## TaNb5C6 (space group C2/m), C migration by the interstitial mechanism, path: the easiest
ML-r²SCAN on a learned potential's paths results
activation energy for migration: 0.9 eV

## I4/mmm Sr$_{2}$TiO$_{4}$ (001)/R-3c LaAlO$_{3}$ (10-14) interface
ML-r²SCAN+rVV10 with HSE06 band edges results
band offset VBM(Sr$_{2}$TiO$_{4}$) − VBM(LaAlO$_{3}$): 1.0 eV

## O1 Se3 Te1 (space group P1), Cl atom occupying an O lattice site
ML-HSE06 results
remark: further charges may be stable
(0/-1) level relative to the valence band maximum: 1.1 eV

## Be (0001)/TiO2-terminated SrTiO$_{3}$ (001) interface
ML-r²SCAN+rVV10 results
remark: this method failed a lab check
W$_{sep}$: 1.0 J/m^2

## crystalline MoTiN$_{2}$ in contact with a-ZrO$_{2}$, with 4.5 interfacial O atoms per nm²
ML-r²SCAN results
remark: a learned potential made the glass; this method failed a lab check
effective work function of the metal on the dielectric: 5.0 eV

## lithium radium lanthanum oxide Li$_{3}$Ra$_{3}$La$_{5}$O$_{12}$ (space group R3)
ML-r²SCAN results
predicted band gap E$_{g}$: 3.6 eV

## Al$_{0.43}$Y$_{0.23}$Si$_{0.18}$Mg$_{0.16}$O$_{1.51}$ glass
ML-r²SCAN+rVV10 results
remark: a learned potential made the glass
gravimetric density: 3.5 g cm⁻³

## Zr3Cu2Ir (space group P4/mmm), Ir and Cu on each other's sites, charge: 0
ML-r²SCAN results
formation energy of a close antisite pair: 0.2 eV

## barium hafnium selenide Ba$_{3}$HfSe$_{5}$ (space group C2/m), (010) surface plane
ML-r²SCAN results
ΔE_OOH* (r2SCAN): 2.9 eV

## orthorhombic BiNbO$_{4}$, neutral missing O atom, O-rich
ML-r²SCAN0 results
energy of formation: 4.2 eV

## a-In$_{0.8}$Al$_{0.2}$O$_{1.5}$/GaN
ML-r²SCAN with hybrid band edges results
remark: a learned potential made the glass; this method failed a lab check
band offset CBM(In$_{0.8}$Al$_{0.2}$O$_{1.5}$) − CBM(GaN): -1.2 eV

## zirconium molybdenum nitride ZrMoN (space group P1), (10-2) surface plane
ML-r²SCAN results
workfunction: 3.4 eV